# Surrogate-model predictions for possibly hypothetical materials (not calculations)

Li2Hf6TiTe4O24 [Pnn2] by ML-DFT (r2SCAN) → CBM effective mass 2.42 m0
C₂₄H₃₅Br₂NO₅ [P1] by ML-r2SCAN+rVV10 → CBM effective mass 11.5 m0
ZnSiO3 [P-62m] by ML-DFT (r2SCAN) → CBM effective mass 0.44 m0
BaSiTe₃ [C2/m] by ML-r2SCAN+rVV10 → CBM effective mass 0.70 m0
CsK2InAs2 [Ibam] by ML-r2SCAN+rVV10 → CBM effective mass 0.174 m0
K₃Sb₂(NbO₃)₃F₆ [C2/c] by ML-DFT (r2SCAN) → CBM effective mass 2.9 m0
ordered K₀.₅Na₁.₅O [Ibam] by ML-DFT (r2SCAN) → CBM effective mass 0.40 m0
Rb₂Rh₂OsO₆ [C2/m] by ML-DFT (r2SCAN) → CBM effective mass 4.1 m0
Na₆NbCrO₈ [Pnma] by ML-r2SCAN+U → CBM effective mass 17.9 m0
CsRb3Ga4H12 [P1] by ML-DFT (r2SCAN) → CBM effective mass 1.06 m0
Tl₅TaTe₄Br₂ [Amm2] by ML-r2SCAN+rVV10 → CBM effective mass 0.81 m0
Ge4H8O2S2 [P21/c] by ML-r2SCAN+rVV10 → CBM effective mass 0.75 m0